ML estimates for possibly hypothetical materials (not calculations).

Nb (110) in contact with Al-terminated Nb2AlC (0001) (211 MAX structure); ML-r2SCAN+rVV10; interface distance d_int 2.31 angstrom
Ti (0001) in contact with SiO2 (100) (rutile structure); ML-r2SCAN+rVV10; interface distance d_int 1.45 angstrom
Li (110) in contact with TiN (001) (rock salt structure); ML-r2SCAN+rVV10; interface distance d_int 2.05 angstrom
CuZn (110) in contact with MgF2 (110) (rutile structure); ML-r2SCAN+rVV10; interface distance d_int 2.21 angstrom